# Machine-learning estimates for materials that may not exist (not calculations)

Crystal & Functional & Remark & Formation energy [eV/atom] \\
\hline
Si$_{0.64}$Mg$_{0.21}$Y$_{0.15}$O$_{1.21}$N$_{0.34}$ glass & ML-DFT-r2SCAN & a learned potential made the glass & -2.60 \\
Se$_{71}$As$_{22}$Sb$_7$ glass & ML-r²SCAN+D3 & a learned potential made the glass & -0.01 \\
amorphous Sb68Ta22Y10 oxide & ML-DFT-r2SCAN & a learned potential made the glass & -2.16 \\
Si$_{0.57}$Ta$_{0.43}$O$_{1.2}$N$_{0.68}$ glass & ML-DFT-r2SCAN & a learned potential made the glass & -2.14 \\
Mg$_{0.98}$Sc$_{0.02}$O$_{0.84}$N$_{0.11}$ glass & ML-DFT-r2SCAN & a learned potential made the glass & -2.39 \\
amorphous Sr43Si31Ta26 oxide & ML-DFT-r2SCAN & a learned potential made the glass & -3.14 \\
Si$_{0.49}$Sr$_{0.36}$Y$_{0.11}$Ti$_{0.04}$ON$_{0.39}$ glass & ML-DFT-r2SCAN & a learned potential made the glass & -2.66 \\
amorphous Si63Au37 oxynitride with 13% N & ML-DFT-r2SCAN & a learned potential made the glass & -2.17 \\
amorphous Sb77Mg23 oxynitride with 14% N & ML-DFT-r2SCAN & a learned potential made the glass & -1.73 \\
amorphous Sb15Ge12Se73 & ML-r²SCAN+D3 & a learned potential made the glass & -0.11 \\
amorphous Ge31Si14Se43Te12 & ML-r²SCAN+D3 & a learned potential made the glass & -0.16 \\
Ga$_{20}$Ge$_{10}$Te$_{70}$ glass & ML-r²SCAN+D3 & a learned potential made the glass & -0.10 \\
SiO$_2$-La$_2$O$_3$-Y$_2$O$_3$ glass (molar ratio 81.7:10.1:8.3) & ML-DFT-r2SCAN & a learned potential made the glass & -3.18 \\
GeO$_2$-SiO$_2$-TiO$_2$ glass (42 mol% SiO$_2$ and 7 mol% TiO$_2$, balance GeO$_2$) & ML-DFT-r2SCAN & a learned potential made the glass & -2.54 \\
S$_{60}$As$_{19}$Te$_{16}$Si$_5$ glass & ML-r²SCAN+D3 & a learned potential made the glass & -0.08 \\
amorphous Ge26As8Te66 & ML-r²SCAN+D3 & a learned potential made the glass & 0.08 \\